orthorhombic YF3 (010) grown on cubic ZrO2 (111) by ML-r2SCAN+rVV10 (remark: this method failed a lab check) -> work per unit area to separate the interface into two free surfaces 0.98 J m⁻²
In0.375Ga0.625As/AlP on GaP(001) by ML-HSE06+SOC (remark: this method failed a lab check) -> conduction-band edge of the second layer above that of the first layer -0.12 eV
orthorhombic Sr2VSbO6 (space group Cmc21, no. 36) by ML-DFT-r2SCAN -> isotropic average of the lattice thermal conductivity tensor at 300 K without isotopic disorder (phonon Boltzmann equation, r2SCAN meta-GGA) 1.89 W/m·K
trigonal intermetallic LaTaPt2Sn2 (space group P3121, no. 152) by ML-DFT-r2SCAN (remark: without LO-TO splitting) -> maximum zone-center phonon frequency (no LO-TO splitting) 202 cm^-1
orthorhombic Zn18Ga2Si5Pt8Rh3 (space group Pmm2, no. 25) by ML-DFT-r2SCAN -> formation energy from the elements -0.48 eV/atom
melt-quenched amorphous Sn0.05Ge0.32Se0.63 by ML-r2SCAN+rVV10 (remark: a learned potential made the glass) -> ρ 4.42 g/cc
TeO3 (space group P21/c) by ML-DFT-r2SCAN -> electronic part of the relative permittivity at the r²SCAN level 4.19
triclinic HgHf2C3Ta2O16 (space group P1, no. 1) by ML-DFT-r2SCAN -> predicted E_gap 3.03 eV
NbNiPt2 (space group I4/mmm) by ML-r2SCAN+rVV10 -> ω_p 4.56 eV
orthorhombic europium magnesium technetium oxide Eu2MgTcO6 (space group Immm, no. 71) by ML-DFT-r2SCAN -> predicted E_gap 0.00 eV
Gd3LuTa12O36 (space group Cm) by ML-DFT-HSE06 -> clamped-ion dielectric permittivity ε(∞) 4.42
P42/mnm TiO2(110) on R-3m Ba3P2O8(0001) by ML-r2SCAN+rVV10 with HSE06 band edges -> valence-band edge of the film above that of the substrate -2.02 eV